ML estimates (not calculations).

Q: What does ML-r²SCAN give for TiRh3Ga2 (P4/nmm, No. 129)?
A: The shear modulus G is 76 GPa.

Q: What does ML-r2SCAN+rVV10 give for SmTa2AlNiO10 (Pmma, No. 51)?
A: The shear modulus G is 107 GPa.

Task: estimate the ML-r²SCAN result for Y2Hf2ZrSn6Mo4 (C2/c, No. 15).
Answer: shear modulus G 69 GPa

Q: What does ML-r²SCAN give for TiTa2Li3 (P4/mmm)?
A: The shear modulus G is 30.2 GPa.

Task: estimate the ML-r²SCAN result for La2IrCu (Pmc2_1, No. 26).
Answer: shear modulus G 17.7 GPa

Q: What does ML-r²SCAN give for Ni3Tl (P63/mmc)?
A: The shear modulus G is 46.9 GPa.

Task: estimate the ML-r²SCAN result for CaMgGaSiAg12 (Pm, No. 6).
Answer: shear modulus G 23.0 GPa

Task: estimate the ML-r²SCAN result for Ca3Ni2AlPt6 (R-3m, No. 166).
Answer: shear modulus G 66 GPa

Task: estimate the ML-r2SCAN+D4 result for BaZn2Co3P8C4 (P-1, No. 2).
Answer: shear modulus G 68 GPa

Task: estimate the ML-r2SCAN+rVV10 result for CuTe10Ru7 (P-6m2, No. 187).
Answer: shear modulus G 51 GPa

Task: estimate the ML-r²SCAN result for ThOZr2Sb2 (P2_1/m, No. 11).
Answer: shear modulus G 51 GPa

Q: What does ML-r²SCAN give for Y6SiSe5 (C2/m)?
A: The shear modulus G is 46.5 GPa.